Formula	Space group	System	Theory	Result
Ag2In2GeS6	Cc	at 300 K	ML-r2SCAN	isotopically pure lattice thermal conductivity 0.62 W m⁻¹ K⁻¹
CaGa2Te4	Cccm	-	ML-r2SCAN	average lattice thermal conductivity κL at 300 K without isotope scattering (Boltzmann transport equation, r2SCAN) 1.31 W m⁻¹ K⁻¹
Mg4Zn2GeS4O4	P-4m2	-	ML-r²SCAN+rVV10	average lattice thermal conductivity κL at 300 K without isotope scattering (Boltzmann transport equation, r2SCAN) 16.8 W m⁻¹ K⁻¹
zircon-type YVO4	-	-	ML-r2SCAN	average lattice thermal conductivity κL at 300 K without isotope scattering (Boltzmann transport equation, r2SCAN) 9.1 W m⁻¹ K⁻¹
Rb2TcCl6	Fm-3m	at 300 K	ML-r²SCAN+rVV10	isotopically pure lattice thermal conductivity 0.81 W m⁻¹ K⁻¹
Cs3NaAg2As2	Pm	temperature: 300	ML-r²SCAN+rVV10	average lattice thermal conductivity κL at 300 K without isotope scattering (Boltzmann transport equation, r2SCAN) 0.62 W m⁻¹ K⁻¹
Ca2HfPbS6	P21/c	evaluated at temperature T = 300 K	ML-r2SCAN	isotopically pure lattice thermal conductivity 1.58 W m⁻¹ K⁻¹
K4Na12CaCd3P8	P-1	temperature: 300	ML-r²SCAN+rVV10	average lattice thermal conductivity κL at 300 K without isotope scattering (Boltzmann transport equation, r2SCAN) 0.82 W m⁻¹ K⁻¹
AgGaTeS	Cc	-	ML-r2SCAN	average lattice thermal conductivity κL at 300 K without isotope scattering (Boltzmann transport equation, r2SCAN) 0.99 W m⁻¹ K⁻¹
BaBiTaO6	P312	evaluated at temperature T = 300 K	ML-r2SCAN	isotopically pure lattice thermal conductivity 3.03 W m⁻¹ K⁻¹
Ge3S2Se	P3m1	evaluated at temperature T = 300 K	ML-r²SCAN+rVV10	isotopically pure lattice thermal conductivity 3.7 W m⁻¹ K⁻¹
Li3Ca2NpS6	P3m1	-	ML-r²SCAN+rVV10	average lattice thermal conductivity κL at 300 K without isotope scattering (Boltzmann transport equation, r2SCAN) 3.4 W m⁻¹ K⁻¹
FePbF6	P-1	evaluated at temperature T = 300 K	ML-r²SCAN+U	isotopically pure lattice thermal conductivity 2.13 W m⁻¹ K⁻¹
Ag2CdSnPo4	P-1	-	ML-r²SCAN+rVV10	average lattice thermal conductivity κL at 300 K without isotope scattering (Boltzmann transport equation, r2SCAN) 0.43 W m⁻¹ K⁻¹
EuSiF7	P4/mmm	evaluated at temperature T = 300 K	ML-r2SCAN	isotopically pure lattice thermal conductivity 2.49 W m⁻¹ K⁻¹
Rb2Ag(SCN)3	P21/c	temperature: 300	ML-r2SCAN	average lattice thermal conductivity κL at 300 K without isotope scattering (Boltzmann transport equation, r2SCAN) 0.42 W m⁻¹ K⁻¹
Sr2GeSe3	P-3c1	-	ML-r²SCAN+rVV10	average lattice thermal conductivity κL at 300 K without isotope scattering (Boltzmann transport equation, r2SCAN) 0.99 W m⁻¹ K⁻¹
KVO3	P63cm	-	ML-r2SCAN	average lattice thermal conductivity κL at 300 K without isotope scattering (Boltzmann transport equation, r2SCAN) 1.69 W m⁻¹ K⁻¹
CsKNaPO4	P213	-	ML-r2SCAN	average lattice thermal conductivity κL at 300 K without isotope scattering (Boltzmann transport equation, r2SCAN) 0.83 W m⁻¹ K⁻¹
Mg2Ag3RuO6	C2/m	at 300 K	ML-r2SCAN	isotopically pure lattice thermal conductivity 14.5 W m⁻¹ K⁻¹
C8H16CuN4O2	I-4m2	evaluated at temperature T = 300 K	ML-r2SCAN	isotopically pure lattice thermal conductivity 1.61 W m⁻¹ K⁻¹
KGdSiS4	P21	-	ML-r²SCAN+rVV10	average lattice thermal conductivity κL at 300 K without isotope scattering (Boltzmann transport equation, r2SCAN) 1.02 W m⁻¹ K⁻¹
KCu3S2	Fd-3m	at 300 K	ML-r²SCAN+rVV10	isotopically pure lattice thermal conductivity 0.89 W m⁻¹ K⁻¹
CrSi11O25	C2	evaluated at temperature T = 300 K	ML-r2SCAN	isotopically pure lattice thermal conductivity 2.10 W m⁻¹ K⁻¹